Formula	Space group	Case	Method	Remark	Result
amorphous Fe0.69Hf0.31 alloy	-	-	ML-DFT-r2SCAN	a learned potential made the glass	density 10.71 g/cm³
P6/mmm NdGa2(0001) on Fd-3m Si(100)	-	-	ML-r2SCAN+rVV10	this method failed a lab check	work of separation 2.74 J/m²
orthorhombic As2TeO2(010) surface	Cmc21	-	ML-r2SCAN+rVV10	-	ionization potential 5.34 eV
Y2Pt4Zn3Ga	P-4m2	-	ML-DFT-r2SCAN	-	plasma frequency 4.51 eV
rhombohedral Hf3TiBe3CdN8	R3	-	ML-DFT-r2SCAN	-	static dielectric constant 32.7
monoclinic Fe3CuN(20-3) surface	C2/m	-	ML-DFT-r2SCAN	-	surface energy 1.76 J/m2
a-Ti0.58W0.42O2.42	-	-	ML-r2SCAN+rVV10	a learned potential made the glass	Young's modulus 65 GPa
monoclinic NiPd2F8	C2/m	-	ML-r2SCAN+U	-	predicted band gap 0.97 eV
In4Te3(010) [Pnnm]/InGaAs2(001) [P-4m2] [zincblende (100)] heterointerface	-	-	ML-r2SCAN+rVV10 with HSE06 band edges	-	valence offset (film less substrate) 0.18 eV
orthorhombic Sr3Mg4Ga4	Immm	-	ML-DFT-r2SCAN	-	plasma frequency 3.48 eV
hexagonal TiMoC2(10-12) surface	P63/mmc	-	ML-DFT-r2SCAN	-	work function 4.51 eV
orthorhombic Mn3AlB4(010) surface	Pmmm	-	ML-DFT-PBEsol	-	work function 4.15 eV
amorphous Si87La13 oxynitride with 37% N	-	-	ML-DFT-r2SCAN	a learned potential made the glass	formation energy -2.25 eV/atom
Rh(111) deposited on Hf-terminated orthorhombic perovskite-type SrHfO3(101)	-	-	ML-r2SCAN+rVV10 with HSE06 band edges	-	electron barrier 3.08 eV
monoclinic ZrNb2WMoO13(11-1) surface	Pm	-	ML-DFT-r2SCAN	-	adsorption energy of NH3 by r2SCAN -1.59 eV
amorphous Mg46Nb30Al24 oxynitride with 74% N	-	-	ML-r2SCAN+rVV10	a learned potential made the glass	density 3.95 g/cm³
Pt5Cd3	Cmmm	(221) surface	ML-DFT-r2SCAN	-	work function 4.86 eV
I-42d CuBS2(101) on Cmce P(010)	-	-	ML-r2SCAN+rVV10 with HSE06 band edges	-	valence offset (film less substrate) -0.71 eV
trigonal TiNiBe9Si2	P-3m1	-	ML-DFT-r2SCAN	-	formation energy -0.18 eV/atom
cubic Pt3Pd(111) surface	Pm-3m	-	ML-DFT-r2SCAN	-	adsorption energy of CH3 by r2SCAN 0.43 eV
Sn impurity in Ta at T = 800 K	-	-	ML-DFT-r2SCAN	-	free energy of segregation to grain boundaries -0.43 eV
orthorhombic Sc2O5	Fdd2	-	ML-DFT-HSE06	-	electronic permittivity 3.64
MgGeO3	R-3	Sn on Ge's site	an ML model of the study of a defect (r2SCAN, against HSE06's band edges, with one trapped carrier's self-interaction removed)	further charges may be stable	defect's formation energy in mid-gap, under the growth that favours it 0.70 eV
Ba3V2O8(01-12) [R-3m]/AgSbF6(100) [Ia-3] heterointerface	-	-	ML-r2SCAN+rVV10 with HSE06 band edges	-	valence offset (film less substrate) 1.02 eV